Surrogate-model predictions

| Crystal | Theory | Remark | Work of separation [J/m²] |
|---|---|---|---|
| Gd₂BiO₂ (103) (I4/mmm) with a niobium monoboride (010) (Cmcm) overlayer | surrogate r2SCAN+rVV10 | - | 2.61 |
| barium hexafluorotitanate (10-10) (R-3m) with a barium triselenide (100) (P-42₁m) overlayer | surrogate r2SCAN+rVV10 | - | 0.37 |
| tungsten mononitride (0001) (P-6m2) with a dicobalt boride (101) (I4/mcm) overlayer | surrogate r2SCAN+rVV10 | - | 5.93 |
| P-62m Pd2Ge(11-21) on I-42d AgAlTe2(110) | surrogate r2SCAN+rVV10 | this method failed a lab check: work of separation | 1.11 |
| copper diselenide (101) (Pnnm) with a cobalt aluminide (110) (Pm-3m) overlayer | surrogate r2SCAN+rVV10 | - | 2.03 |
| cadmium germanium arsenide (110) (I-42d) with a Pt₂Ge (10-10) (P-62m) overlayer | surrogate r2SCAN+rVV10 | this method failed a lab check: work of separation | 1.92 |
| rhenium (0001)/pentatungsten trisilicide (101) | surrogate r2SCAN+rVV10 | this method has passed no lab check, and failed one on pairs that react | 5.04 |
| indium phosphate (011) (Cmcm) with a gold (100) (Fm-3m) overlayer | surrogate r2SCAN+rVV10 | this method failed a lab check: work of separation | 0.84 |
| magnesium stannide (111) (Fm-3m) with a scandium trialuminide (110) (Pm-3m) overlayer | surrogate r2SCAN+rVV10 | this method failed a lab check: work of separation | 1.41 |
| tin monoxide (001) (P4/nmm) with an antimony triiodide (10-11) (R-3) overlayer | surrogate r2SCAN+rVV10 | - | 0.28 |
| lanthanum hexaboride (111) (Pm-3m) with a Pt₂B (0001) (P6₃/mmc) overlayer | surrogate r2SCAN+rVV10 | - | 2.9 |
| Ti₃AlC (110) (Pm-3m) with a Zr₂InN (0001) (P6₃/mmc) overlayer | surrogate r2SCAN+rVV10 | - | 4.41 |
| ErNiSb (110) (F-43m) with a Ru₂Si (010) (Pnma) overlayer | surrogate r2SCAN+rVV10 | this method failed a lab check: work of separation | 3.19 |
| silica (101) (I-42d) with a divanadium carbide (010) (Pbcn) overlayer | surrogate r2SCAN+rVV10 | this method failed a lab check: work of separation | 2.98 |
| P42/n Zr3Si(110) on R-3c LaCuO3(10-14) | surrogate r2SCAN+rVV10 | - | 6.72 |
| Cmcm BaPd(010) on Fd-3m LaNi2(111) | surrogate r2SCAN+rVV10 | - | 1.16 |